# ML estimates for materials that may not exist

ML-r2SCAN+rVV10 gives LaB6 (111) [Pm-3m] on BaMg2Bi2 (10-11) [P-3m1] (remark: this method failed a lab check) an ideal work of separation of 0.7 J m-2.

ML-r2SCAN+rVV10 predicts that Lu (0001) [P6_3/mmc] on Mg3Sb2 (10-11) [P-3m1] (remark: this method failed a lab check) has an ideal work of separation of 1.7 J m-2.

ML-r2SCAN+rVV10 predicts that Pm-3m KMnF3(110) on Pnma CaZrO3(010) (remark: this method failed a lab check) has an ideal work of separation of 1.4 J m-2.

ML-r2SCAN+rVV10 gives Ca (100) [Fm-3m] on ScAl3N4 (010) [Cm] [wurtzite (11-20)] (remark: this method failed a lab check) an ideal work of separation of 1.4 J m-2.